Estimates for ideal, clean interfaces

MoSi₂(110)/NaMgF₃(010) | estimated r2SCAN+rVV10 (remark: this method failed a lab check: work of separation) | work of separation 0.67 J/m²
Cr₃C(001)/ZrNi₃(10-11) | estimated r2SCAN+rVV10 | work of separation 5.38 J/m²
HfSiS(001)/ZrSiSe(001) | estimated r2SCAN+rVV10 | work of separation 1.05 J/m²
NiB(010)/YSF(10-10) | estimated r2SCAN+rVV10 (remark: this method failed a lab check: work of separation) | work of separation 0.57 J/m²